Estimates from a network trained on simulations for real and hypothetical materials (not calculations):

We ran ML-r²SCAN on melt-quenched amorphous WSiN (atomic ratio W:Si:N = 66:12:22) (remark: a learned potential made the glass) and found that its volumetric mass density is 15.3 g/cc.
We ran ML-r²SCAN on the (100) surface of Tb5O2 (C2/c) and found that its E_vac − EF is 2.9 eV.
When Ba₃Mn₃Sb₂P₄ (I4̄2d) is calculated with ML-r²SCAN, the predicted Eg is 0.0 eV.
We ran ML-r2SCAN+rVV10, without spin-orbit coupling, averaged at 300 K, over all directions on C₆H₈Br₂O₂S (P1̄) and found that its ⟨mh*⟩ is 6 m₀.
We ran ML-r2SCAN+rVV10 with HSE06 band edges on the BaO₂H₂(001)/cubic ZnS(111)A interface, coincidence cell 2 and found that its valence band offset (BaO₂H₂ relative to ZnS) is -1.9 eV.
When the dilute limit of Ge doping in C (P6₃/mmc) is calculated with ML-r2SCAN+rVV10, the solution energy referenced to the solute's elemental chemical potential is 6.0 eV.
When a neutral Pd vacancy in Pd6Pt5 (P1) (Pd-rich) is calculated with ML-r²SCAN, the ΔEf is 0.8 eV.
When a sulfur vacancy (V(S)) in ordered Mg₀.₂Zn₀.₈S (P3m1) (at the allowed chemical potentials that minimize its formation energy) is calculated with ML-r2SCAN with HSE06 band edges (remark: further charges may be stable), the midgap formation energy is 1.9 eV.